Properties predicted by machine learning

## Re (0001) [P63/mmc]/Gd2Ti2O7 (110) [Fd-3m] Schottky contact
ML-r2SCAN+rVV10 with HSE06 band edges results
remark: this method failed a lab check; 4f levels left out
electron injection barrier: 0.75 eV